Surrogate-model predictions

1. BN (space group #216), Ni_i–Cu_i pair: ML-estimated HSE06 hybrid DFT pairing energy (EF at midgap, > 0 is attractive) 0.44 eV
2. alpha-GaN, Cu_i–Cr_i pair: ML-estimated HSE06 hybrid DFT (remark: shallow levels aren't counted) charge-state transition level (2+/+) referenced to the VBM 2.11 eV
3. zinc-blende ZnSe (space group F-43m), Cl on Se's site next to F on Se's site: ML-HSE06 hybrid DFT (remark: shallow levels aren't counted) charge-state transition level (2+/0) referenced to the VBM 1.89 eV
4. 4H-SiC (space group #186), Ni_i–In_C pair: ML-estimated HSE06 hybrid DFT (remark: shallow levels aren't counted) charge-state transition level (0/-) referenced to the VBM 1.97 eV
5. baddeleyite-type HfO2, vanadium interstitial defect complexed with a Ba atom occupying a Hf lattice site: ML-predicted HSE06 hybrid DFT (remark: shallow levels aren't counted) charge-state transition level (3+/+) referenced to the VBM 0.74 eV
6. orthorhombic Si2N2O, Pd_i migration, +2 charge state: surrogate r2SCAN meta-GGA migration barrier 0.55 eV
7. 2H-WS2 (space group P63/mmc), C on W's site next to interstitial H: ML-HSE06 hybrid DFT pairing energy (C_W′ + H_i× -> (C_W-H_i)′, > 0 is attractive) 2.91 eV
8. cubic diamond (C), F_i–Cu_i pair: ML-predicted HSE06 hybrid DFT (remark: shallow levels aren't counted) charge-state transition level (0/-) referenced to the VBM 4.5 eV
9. cubic Y2O3 (space group Ia-3), F on O's site next to interstitial Ni: ML-estimated HSE06 hybrid DFT (remark: shallow levels aren't counted) charge-state transition level (+/-) referenced to the VBM 4.83 eV
10. alpha-BeO, Li_Be–La_Be pair: ML-predicted HSE06 hybrid DFT pairing energy (EF at the VBM, > 0 is attractive) 0.56 eV
11. antiferrodistortive SrTiO3, Y_Ti–Li_Ti pair: ML-HSE06 hybrid DFT pairing energy (neutral pair from neutral constituents, > 0 is attractive) 0.37 eV
12. alpha-Al2O3 (space group R-3c), Si on O's site next to interstitial Be: estimated HSE06 hybrid DFT pairing energy (EF at the CBM, > 0 is attractive) 0.96 eV